Surrogate-model predictions

We ran ML-predicted r2SCAN+rVV10 on VIr3(100) (Pm-3m)/KCl(100) (Fm-3m) (remark: this method failed a lab check: work of separation) and found that its interfacial work of separation is 0.57 J/m².
We ran ML-predicted r2SCAN+rVV10 on HfO2(111) (Fm-3m)/RbYS2(10-14) (R-3m) and found that its interfacial work of separation is 0.83 J/m².
We ran ML-predicted r2SCAN+rVV10 on TaN(100) (Fm-3m)/Mg2Si(111) (Fm-3m) (remark: this method failed a lab check: work of separation) and found that its interfacial work of separation is 0.98 J/m².
We ran ML-predicted r2SCAN+rVV10 on Al(111) (Fm-3m)/Cu2WS4(001) (I-42m) (remark: this method failed a lab check: work of separation) and found that its interfacial work of separation is 0.45 J/m².
When KTaO3(110) (Pm-3m)/CuScO2(11-22) (P63/mmc) is calculated with ML-predicted r2SCAN+rVV10, the interfacial work of separation is 1.68 J/m².
When NdSb(100) (Fm-3m)/ZrAl3(001) (I4/mmm) is calculated with ML-predicted r2SCAN+rVV10, the interfacial work of separation is 1.43 J/m².
When HfRu(110) (Pm-3m)/La2BiO2(103) (I4/mmm) is calculated with ML-predicted r2SCAN+rVV10, the interfacial work of separation is 2.09 J/m².
We ran ML-predicted r2SCAN+rVV10 on ScAs(100) (Fm-3m)/YGe(001) (Cmcm) and found that its interfacial work of separation is 1.16 J/m².
We ran ML-predicted r2SCAN+rVV10 on Zr3Ge(100) (P42/n)/YPt2(110) (Fd-3m) and found that its interfacial work of separation is 3.77 J/m².
We ran ML-predicted r2SCAN+rVV10 on TaS2(0001) (P63/mmc)/GdNbO4(110) (C2/c) (remark: this method failed a lab check: work of separation) and found that its interfacial work of separation is 0.5 J/m².
We ran ML-predicted r2SCAN+rVV10 on Fm-3m Ca(110) on P-62m Pd2Ge(10-10) and found that its interfacial work of separation is 2.68 J/m².
When RuB2(110) (Pmmn)/Mo3Ge(110) (Pm-3n) is calculated with ML-predicted r2SCAN+rVV10, the interfacial work of separation is 4.83 J/m².
When Rh(001) on WO2(111) (tugarinovite structure) is calculated with ML-predicted r2SCAN+rVV10 (remark: this method has passed no lab check, and failed one on pairs that react), the interfacial work of separation is 2.42 J/m².
We ran ML-predicted r2SCAN+rVV10 on N-terminated tungsten carbide-structured TaN(10−12) with a Nb(110) overlayer (remark: this method has passed no lab check, and failed one on pairs that react) and found that its interfacial work of separation is 3.85 J/m².
We ran ML-predicted r2SCAN+rVV10 on Nb2Se(001) (C2/m)/NbAs2(20-1) (C2/m) and found that its interfacial work of separation is 1.86 J/m².
We ran ML-predicted r2SCAN+rVV10 on YCo5(11-21) (P6/mmm)/TiRe(100) (Pm-3m) and found that its interfacial work of separation is 4.7 J/m².
We ran ML-predicted r2SCAN+rVV10 on NbB2(11-20) (P6/mmm)/SrO(100) (Fm-3m) (remark: this method failed a lab check: work of separation) and found that its interfacial work of separation is 1.18 J/m².
We ran ML-predicted r2SCAN+rVV10 on NaF(100) (Fm-3m)/HfO2(110) (Pca21) and found that its interfacial work of separation is 1.07 J/m².
We ran ML-predicted r2SCAN+rVV10 on Cr(110) (Im-3m)/Ca4P2O(001) (I4/mmm) (remark: this method failed a lab check: work of separation) and found that its interfacial work of separation is 1.47 J/m².
When PrB6(111) (Pm-3m)/FeNi(001) (P4/mmm) is calculated with ML-predicted r2SCAN+rVV10, the interfacial work of separation is 3.03 J/m².
We ran ML-predicted r2SCAN+rVV10 on P63/mmc Re(0001) on F-43m InSb(110) (remark: this method failed a lab check: work of separation) and found that its interfacial work of separation is 1.99 J/m².
We ran ML-predicted r2SCAN+rVV10 on Cmmm Ta5B6(010) on Pm-3m LaPb3(100) and found that its interfacial work of separation is 2.78 J/m².
When VH2(110) (Fm-3m)/Ta3Al2C(110) (P4132) is calculated with ML-predicted r2SCAN+rVV10, the interfacial work of separation is 3.45 J/m².
When W2C(111) with a K(110) overlayer is calculated with ML-predicted r2SCAN+rVV10 (remark: this method has passed no lab check, and failed one on pairs that react), the interfacial work of separation is 1.08 J/m².
We ran ML-predicted r2SCAN+rVV10 on P4/nmm AgLaOS(001) on Imma BaPbO3(100) and found that its interfacial work of separation is 1.03 J/m².
When Sr3SnO(100) (Pm-3m)/WO3(001) (P4/nmm) is calculated with ML-predicted r2SCAN+rVV10 (remark: this method failed a lab check: work of separation), the interfacial work of separation is 2.9 J/m².
We ran ML-predicted r2SCAN+rVV10 on Cu6Sn5(100) (C2/c)/Pt(100) (Fm-3m) and found that its interfacial work of separation is 3.64 J/m².
We ran ML-predicted r2SCAN+rVV10 on HgI2(001) (P42/nmc)/BaF2(110) (Fm-3m) and found that its interfacial work of separation is 0.19 J/m².
When R-3m As(0001) on F-43m BP(100) is calculated with ML-predicted r2SCAN+rVV10 (remark: this method failed a lab check: work of separation), the interfacial work of separation is 1.7 J/m².
When Ga4GeO8(001) (C2/m)/AlSb(110) (F-43m) is calculated with ML-predicted r2SCAN+rVV10, the interfacial work of separation is 1.93 J/m².
We ran ML-predicted r2SCAN+rVV10 on TiSi2(010) (Cmcm)/FePd(001) (P4/mmm) and found that its interfacial work of separation is 4.52 J/m².
When PtSe2(0001) (P-3m1)/VH2(110) (Fm-3m) is calculated with ML-predicted r2SCAN+rVV10, the interfacial work of separation is 1.12 J/m².